Estimates, from a fitted model

For each compound: ML-estimated work function Φ [eV]; ML-estimated formation enthalpy [eV/atom]; ML-estimated heat conductivity [W/(m K)]; ML-estimated Debye temperature θ_D [K]; ML-estimated volume modulus [GPa]
Rb3Sn4F11: 4.5 -2.59 0.97 192 17.9
HoB6 (space group #221): 4.6 -0.44 41.5 613 168
BiSeCl: 5.2 -0.67 0.98 149 30.0
Ag3S4: 5.3 -0.08 0.97 175 33.9
AgSbPtS2: 5.1 -0.38 1.19 202 80
NaMgMn: 2.9 0.07 15.1 281 25.8
Y0.9P0.1Te6: 4.9 -0.48 9.4 150 28.8
TiSn: 4.3 -0.43 4.42 321 101
Ta0.96Se0.04P0.83 (space group I41md): 4.7 -0.89 9.8 421 212
ZrS0.61Se1.39: 5.3 -1.59 5.3 232 37.0
OCu6NSnCl3: 5.1 -0.46 0.68 210 57
Nb0.885B1.88O0.12 (space group #191): 4.6 -0.80 71 843 288
La0.54Sr0.46B6: 2.6 -0.47 42.7 841 171